Machine-learning estimates, not calculations

1. Ibam Ti6Ge5(110) on P-6m2 NbN(10-10): ML-estimated r2SCAN+rVV10 work of separation 2.66 J/m²
2. hexagonal TaS2 (0001) on a cubic K2PtCl6 (100) substrate: ML-estimated r2SCAN+rVV10 (remark: this method failed a lab check: work of separation) work of separation 0.2 J/m²